# Predictions of a model fitted to DFT (not first-principles results)

crystal, symmetry, method, result
Ba6RhSb2I3, C2/m, ML-r2SCAN + SOC, conduction-band spin-splitting constant α 0.0000 eV Å
Zr4NiRe8, Pmm2, ML-r2SCAN, bulk modulus divided by modulus of rigidity 3.03
Sr2ScBiO6, P2_1/c, ML-r2SCAN, mean atomic volume 13.8 A^3/atom
La6Zr4Cu2Ni3Ag9, Pmm2, ML-r2SCAN, mean interband ε″ (800–2500 nm) 40.8